Machine-learning estimates for possibly hypothetical materials

[ML-r²SCAN] Ba2Mg3Zn2 (C2/m): plasmonic quality −ε1/ε2 at 633 nm = 0.64
[ML-r²SCAN] monoclinic CaPt₃Ge₂ (C2/m): plasmonic quality −ε1/ε2 at 633 nm = 0.24
[ML-r²SCAN] monoclinic Pd₈GaSb₂ (C2/m): plasmonic quality −ε1/ε2 at 633 nm = 0.28
[ML-r²SCAN] hexagonal Ti₃CrN₂ (P6₃/mmc): plasmonic quality −ε1/ε2 at 633 nm = 0.04
[ML-r²SCAN] monoclinic ZrAu₄ (C2/m): plasmonic quality −ε1/ε2 at 633 nm = 0.03
[ML-r²SCAN] orthorhombic Ca₅La₅In₆Co₂Ge₄Ru₂ (Immm): plasmonic quality −ε1/ε2 at 633 nm = 0.03
[ML-r²SCAN] tetragonal IrCu₅Mg₄ (P4/mmm): plasmonic quality −ε1/ε2 at 633 nm = 0.98
[ML-r²SCAN] orthorhombic Ta₄TiAgSn₁₀Rh₄ (Cmmm): plasmonic quality −ε1/ε2 at 633 nm = 0.00
[ML-r²SCAN] orthorhombic La₂Pt₃Ga (Fmmm): plasmonic quality −ε1/ε2 at 633 nm = 0.08
[ML-r²SCAN] trigonal La₅Al₄Zn₇In₃ (P3̄1m): plasmonic quality −ε1/ε2 at 633 nm = 0.12
[ML-r²SCAN] tetragonal Sc₅In₄Ge (P4/mmm): plasmonic quality −ε1/ε2 at 633 nm = 0.00
[ML-r²SCAN] cubic La₂Ni₁₉Pd₂Rh₄ (Fm3̄m): plasmonic quality −ε1/ε2 at 633 nm = 0.26
[ML-r²SCAN] hexagonal Zr₆InSn₂ (P6̄2m): plasmonic quality −ε1/ε2 at 633 nm = 0.15
[ML-r²SCAN] orthorhombic YPdCu₂Zn (Imm2): plasmonic quality −ε1/ε2 at 633 nm = 1.04
[ML-r²SCAN] monoclinic Mg₂Mn₃Zn₄ (C2/m): plasmonic quality −ε1/ε2 at 633 nm = 0.31
[ML-r²SCAN] orthorhombic CaRhPt (Imma): plasmonic quality −ε1/ε2 at 633 nm = 0.66